Machine-learning estimates, not calculations

With surrogate HSE06, we obtain for lanthanum replacing a hafnium atom next to substitutional manganese on the hafnium sublattice in monoclinic HfO2 (remark: shallow levels aren't counted) a (-1/-2) level measured from the valence band maximum of 2.05 eV.
Calculations on Ru atom at an interstitial site [+4] in SiC [P63mc] (4H) with ML-estimated r2SCAN yield a migration enthalpy of 2.86 eV.
With ML-estimated HSE06, we obtain for a nearest-neighbor pair of a Be_i interstitial and a Se atom occupying an O site in monoclinic ZrO2 [P21/c] a complex binding energy, Se_O(+2) + Be_i(+2) → Se_O–Be_i(+4) of -0.41 eV.
With surrogate HSE06, we obtain for the Cl_As-Li_i complex in zinc-blende GaAs [F-43m] (remark: shallow levels aren't counted) an energy of the +3/+1 transition above the valence band top of 0.56 eV.
With ML-predicted HSE06, we obtain for Se substituting for O and one O atom in an interstitial position side by side in anatase (TiO2) (remark: shallow levels aren't counted) a transition level above valence band (0/-2) of 2.84 eV.
With ML-HSE06, we obtain for Fe substituting for Ga directly beside interstitial Be in beta-Ga2O3 a binding energy when E_F lies at mid-gap of 0.01 eV.
Calculations on the Cu_Al-K_Al pair in sapphire (Al2O3) with ML-HSE06 (remark: shallow levels aren't counted) yield a ε(+1/0) above the valence band maximum of 0.78 eV.
Calculations on B on Si's site next to In on Si's site in β-Si3N4 with ML-predicted HSE06 yield a complex binding energy, B_Si(0) + In_Si(0) → B_Si–In_Si(0) of 0.9 eV.
Calculations on Mo on Cd's site next to interstitial H in cubic CdTe with ML-predicted HSE06 yield an association energy for Mo_Cd(+1) + H_i(+1) → Mo_Cd–H_i(+2) of -0.17 eV.
Calculations on the nearest-neighbour pair of substitutional S on the N site and Fe at a site normally held by Al in wurtzite AlN [P63mc] with ML-HSE06 (remark: shallow levels aren't counted) yield a position of the 0/-1 level above the VBM of 5.57 eV.
With ML-estimated HSE06, we obtain for an extra, interstitial Be atom next to a F_i interstitial in diamond cubic Si [Fd-3m] a Fermi-level-dependent binding energy at the valence band's top of 0.14 eV.
With ML-HSE06, we obtain for the first-neighbour pair formed by Te on the O sublattice and Fe at a site normally held by Zr in zircon-type ZrSiO4 (remark: shallow levels aren't counted) a -1/-2 ionization level above the VBM of 4.44 eV.
Calculations on the C_In-Cu_i pair in bixbyite In2O3 with estimated HSE06 yield a charge-neutral pair binding energy of 1.61 eV.
With ML-estimated HSE06, we obtain for Ga substituting for Hf paired with substitutional Se on the O sublattice in HfZrO4 [Pc] (an ordered alloy) a binding energy associated with Ga_Hf(-1) + Se_O(+6) → Ga_Hf–Se_O(+5) of 2.97 eV.
With ML-predicted r2SCAN, we obtain for vacancy-mediated Zr_Ag (V_Ag partner) in Ag (fcc) a migration energy of 0.82 eV.
With ML-estimated HSE06, we obtain for a complex of Cd at a Si site and Lu on the Si site in α-quartz SiO2 a E_B (neutral) of 1.66 eV.